We used a machine-learned model to estimate what the named method would give for every value below; these are not calculations or measurements. Some random noise has been added.

Method: estimated r2SCAN; property: relaxed separation energy per unit area; structure: Ir(111) on rock salt-type SrO(110) with 4.5 B atoms per square nanometre where the two meet (remark: not checked against measurements); value: about 2.61 J/m2.
Entry for a defect pair in 4H-SiC with Zr substituting for Si next to the P_C substitutional defect: estimated HSE06 neutral complex binding energy = 0.2 eV.
The relaxed film-substrate work of separation obtained with estimated r2SCAN+rVV10 for the TiN(001)/bixbyite-type Y2O3(110) stack with 7.6e14 atoms/cm² of Zr between the layers (remark: this method failed a lab check: a work of adhesion's change between two substrates) is 2.0 J/m².
The estimated r2SCAN data give the relaxed work of separation (cost per unit area of detaching the film, with the impurity on the more favourable face) for the Sn(100)-on-AlF3(11-20) (rhombohedral trifluoride structure) interface carrying 8.7 Cr atoms per square nanometre (remark: not checked against measurements) as about 0.53 J/m².
Within estimated r2SCAN, the dopant segregation energy (positive if the dopant prefers the semiconductor interior to every interface site) for Pd5B2 (relaxed from COD 1525620) on Si(111) with one Nb atom in an interstitial position at the interface (remark: an idealized interface) comes to -2.1 eV.
We consider the interface between Ni(001) and zinc blende-type SiC(110) containing B at a dose of 1.3e15 cm^-2 (remark: not checked against measurements), for which the estimated r2SCAN relaxed separation energy per unit area is about 2.84 J/m².
We consider a layer of Pd(001) on a substrate of W-ended CuAl2-type W2B(001) with Zr at a dose of 4.9e14 cm^-2 sandwiched between them (remark: not checked against measurements), for which the estimated r2SCAN relaxed work of separation (impurity left on the energetically preferred surface) is about 3.6 J/m2.
For the relaxed separation work of an interface holding H impurities at 4.0e14 cm⁻² between Pb(001) and MnP-type NiSi(011) (remark: not checked against measurements), estimated r2SCAN yields 0.8 J/m².
Next is the C_Ti substitutional defect and one Au atom in place of a host Sr atom side by side in tetragonal SrTiO3, where estimated HSE06 puts the pairing energy (isolated neutral defects minus neutral pair, positive if bound) at 0.49 eV.
The table lists the estimated HSE06 pair stabilization energy (energy saved by combining two neutral defects into a neutral complex) for one Ta atom in an interstitial position and an interstitial Zn atom in adjacent positions in the germanium lattice as 1.4 eV.
If you need the solute segregation energy (energy with the dopant at its preferred interface site less that with it in the semiconductor) for the RhGe (MnP type)/Ge(001) heterointerface hosting Zn on a host lattice site (remark: an idealized interface), estimated r2SCAN gives -1.0 eV.
Entry for a single F interstitial placed at the Sr5Si3 (relaxed from COD 8101453)-on-SiGe(001) interface (remark: an idealized interface): estimated r2SCAN best-site segregation energy = -4.1 eV.
The estimated HSE06 defect-pair binding energy (all species neutral, positive for attraction) for HfZrO4 (Pc) containing a single Al interstitial and one F atom in place of a host O atom as nearest neighbours is 0.2 eV.
Entry for a defect pair in 3C-SiC with a single Al interstitial next to an interstitial Mo atom (remark: all defects neutral): estimated HSE06 binding energy = 2.07 eV.
System: Sn(100)/Si3N4(0001) (β-silicon nitride structure) with 8.7 atoms of C per square nanometre between film and substrate (remark: not checked against measurements); functional: estimated r2SCAN; relaxed work of adhesion: about 0.2 J/m².
The table lists the estimated HSE06 binding energy (drop in energy from two distant neutral defects to one neutral pair) for Br on the Ge sublattice and Cu at an interstitial site in adjacent positions in the germanium lattice as about 1.5 eV.
